Surrogate-model predictions

Fm-3m Cu(100) on P4/nmm LaOCl(001)
functional: ML-estimated r2SCAN+rVV10
remark: this method failed a lab check: work of separation
interface separation energy: 0.49 J/m^2

I4/mcm Nb5Si3(100) on I-43d Bi4Ge3O12(100)
functional: ML-estimated r2SCAN+rVV10
remark: this method failed a lab check: work of separation
interface separation energy: 2.44 J/m^2